Estimates from a network trained on simulations (not first-principles results):

At the ML-DFT-r2SCAN level, the scandium–zinc anti-site defect pair in hexagonal ScZn2 (P63/mmc) (charge: 0) shows an energy to exchange two nearby atoms of 1.91 eV.